Machine-learning estimates, not calculations

* fluorite CaF2, Hf-on-Ca substitution immediately neighbouring one Ni atom in an interstitial position: ML-estimated HSE06 (remark: shallow levels aren't counted) +1/0 level relative to the VBM 7.84 eV
* β-Ga2O3, F_i-Na_i pair: ML-estimated HSE06 (remark: shallow levels aren't counted) +1/0 thermodynamic level below the CBM 3.28 eV
* silicon, S on Si's site next to interstitial Co: ML-predicted HSE06 energy lowering upon pairing, S_Si(0) + Co_i(0) → S_Si–Co_i(0) 0.98 eV
* C-type Sc2O3, substitutional Zn on the Sc site and F on the O sublattice side by side: surrogate HSE06 binding energy in the neutral charge state 4.9 eV
* HfZrO4 (space group Pc), nearest-neighbour configuration of a single Zn atom replacing Hf and a single Be atom replacing Zr, an ordered alloy: surrogate HSE06 binding energy, neutral complex from neutral partners 1.62 eV
* rock-salt MgO, Bi atom at an interstitial site, q = +5: surrogate HSE06 rate-limiting migration barrier 3.61 eV
* wurtzite GaN, nearest-neighbour pair of one N atom in an interstitial position and the O_i defect: ML-estimated HSE06 (remark: shallow levels aren't counted) position of the +1/0 level above the VBM 2.13 eV
* monoclinic HfO2, Be atom occupying a Hf site next to Ti on the Hf site: ML-HSE06 complex binding energy with E_F at mid-gap 0.32 eV
* bulk 2H-MoS2, nearest-neighbour pair of a vacancy on the Mo sublattice and Ni at an interstitial site: estimated HSE06 (remark: shallow levels aren't counted) E(0/-1) − E_VBM 0.5 eV
* α-Al2O3, extra, interstitial Al atom beside Fe at an Al site: ML-estimated HSE06 binding energy (positive if they attract) (Fe_Al(0) + Al_i(+3) → Fe_Al–Al_i(+3)) 0.45 eV
* 4H-SiC, Cl_C-N_C pair: ML-estimated HSE06 (remark: shallow levels aren't counted) ε(+4/+3) above the valence band maximum 1.23 eV
* 2H-WSe2, complex of Ti in place of one W atom and a Ti_W substitution: ML-estimated HSE06 (remark: shallow levels aren't counted) -2/-3 ionization level above the VBM 1.29 eV
* bixbyite In2O3, nearest-neighbour pair of one Sr atom in place of a host In atom and one Mo atom in place of a host In atom: surrogate HSE06 (remark: shallow levels aren't counted) thermodynamic +2/+1 level above the valence band 2.01 eV
* InGaZnO4 (space group P2/m), As on In's site next to Si on In's site, an ordered alloy: ML-HSE06 binding energy of the neutral pair 0.33 eV
* BeO (space group P63mc), S(O) diffusing via V(O) with charge 0, wurtzite: ML-estimated r2SCAN migration enthalpy 5.62 eV
* β-Si3N4, Hf_Si-Fe_i complex: ML-HSE06 binding energy (positive if they attract) (Hf_Si(0) + Fe_i(0) → Hf_Si–Fe_i(0)) 0.62 eV